Learned estimates of DFT results for materials that may not exist

Calculations on Sr11P10 [Immm, orthorhombic] with ML-r2SCAN+rVV10 yield an effective mass of a hole (m*_h) of 0.9 m₀.
With ML-r2SCAN with hybrid band edges, we obtain for amorphous Ga0.6Hf0.4S1.46N0.16 on 4H-SiC (remark: a learned potential made the glass; this method failed a lab check) a conduction band offset (Ga0.6Hf0.4S1.46N0.16 relative to 4H-SiC) of 0.4 eV.